Within ML-HSE06, AlMoCN (P-31m) is found to have an estimated band gap Eg of 0.0 eV.
Ge2ON2(010) (Imm2) was studied in ML-r²SCAN+rVV10, where its IP equals 7.0 eV.
the KxAg1−xNbO3 (x = 0.5)/SrxCa1−xZrO3 (x = 0.5) interface, strained to SrTiO3 (001) was studied in an ML model of a dielectric-dependent hybrid+SOC (remark: this method failed a lab check), where its conduction band lineup (Sr0.5Ca0.5ZrO3 measured from K0.5Ag0.5NbO3) equals 2.6 eV.
Rb3BiTe3 (P213) was studied in ML-r²SCAN+rVV10, where its G equals 6 GPa.